Machine-learning estimates, not calculations

formula; space group; system; functional; association energy for neutral defects (positive if bound) [eV]
alpha-quartz silicon dioxide; P3₂21; arsenic–carbon defect pair (AsO–CO); ML-HSE06; 2.96